Learned estimates of DFT results for known or invented materials (not simulated directly).

* TaSbO5 [P21/m, no. 11]: ML-DFT-r2SCAN electronic polarisability 11 Å³ per formula unit